ML-r2SCAN+rVV10 gives C26H30N8F6Tc2 (space group P-1) a calculated density of 1.84 g/cm³.